# Approximate values from a learned model for real and hypothetical materials (not first-principles results)

[ML-rev-vdW-DF2] LiAlSnS4 (Imma): net spin moment = 0.00 μB/atom
[ML-DFT-r2SCAN] LiMo7HN8 (Pmma): net spin moment = 0.00 μB/atom
[ML-DFT-r2SCAN] monoclinic P2Pd8Y (C2/m): net spin moment = 0.00 μB/atom
[ML-DFT-r2SCAN] monoclinic GeNi2Zn (P21/m): net spin moment = 0.00 μB/atom
[ML-DFT-r2SCAN] cubic ORb4Sn (F-43m): net spin moment = 0.00 μB/atom
[ML-DFT-r2SCAN] La4Be5Co4 (R-3m): net spin moment = 0.00 μB/atom
[ML-DFT-r2SCAN] monoclinic Al2Ca2MoN4 (C2): net spin moment = 0.00 μB/atom
[ML-r2SCAN+rVV10] rhombohedral Ga7Na2Se (R-3m): net spin moment = 0.00 μB/atom
[ML-r2SCAN+rVV10] tetragonal CuHf2SeSi3 (P4/nmm): net spin moment = 0.00 μB/atom
[ML-r2SCAN+rVV10] triclinic Cl4IrN2 (P-1): net spin moment = 0.02 μB/atom
[ML-rev-vdW-DF2] triclinic MoNa2O13Ta2Ti2 (P-1): net spin moment = 0.00 μB/atom
[ML-DFT-r2SCAN] orthorhombic Ca5Sr (Pmmn): net spin moment = 0.01 μB/atom